Estimates, from a fitted model

Columns: ML-estimated enthalpy of formation [eV/atom]; ML-estimated atomic volume [Å^3]
TeThSe4 | -1.02 28.1
NbPu2AuO8 | -2.66 13.63
As2U2O3 | -2.52 16.55
Mn6PuGe6 | -0.29 14.87
DyU3Sb7 | -0.72 26.4
Th5Se3 | -1.32 27.4
NpCl5 | -1.77 28.1
ThTa2Se7 | -1.15 24.1
Fe2O2(UO3) | -2.40 12.36
CaThO3 | -3.74 15.24
Ca3Th3Cu2As4O21 | -2.58 13.91
Sr2ThSiN4 | -1.43 15.80
AmN | -1.58 15.39
Mg3Po2Ir3Cl22 | -1.12 25.2
PuSe2 | -1.62 23.3
K2PuNaBr6 | -1.98 34.7